Estimates from a network trained on simulations for possibly hypothetical materials (not simulated directly)

Calculations on Au$_{2}$Al$_{3}$Sc$_{3}$La$_{4}$ in P4$_{2}$/mmc with ML-r²SCAN yield a second-order elastic constant C$_{12}$ of 42 GPa.